## film of ScPO4(100) on CuGaTe2(110)
ML-r2SCAN+rVV10 with HSE06 band edges results
valence offset (film less substrate): -4.2 eV

## F-43m GaP(100) on R-3c LaAlO3(01-12)
ML-r2SCAN+rVV10 with HSE06 band edges results
valence offset (film less substrate): 2.5 eV

## film of GaSb(110) on As2Te3(001)
ML-r2SCAN+rVV10 with HSE06 band edges results
valence offset (film less substrate): 0.4 eV

## film of YOF(0001) on Sb2Te2Se(0001)
ML-r2SCAN+rVV10 with HSE06 band edges results
valence offset (film less substrate): -2.8 eV

## Cmc21 BaZnF4(010) on I-42d CuAlTe2(110)
ML-r2SCAN+rVV10 with HSE06 band edges results
valence offset (film less substrate): -5.2 eV

## film of SrS(100) on MgGeAs2(110)
ML-r2SCAN+rVV10 with HSE06 band edges results
valence offset (film less substrate): -1.3 eV

## film of SnF3(100) on HfS2(0001)
ML-r2SCAN+rVV10 with HSE06 band edges results
valence offset (film less substrate): -1.1 eV

## film of ZnSe(111)A on BP(110)
ML-r2SCAN+rVV10 with HSE06 band edges results
valence offset (film less substrate): -0.6 eV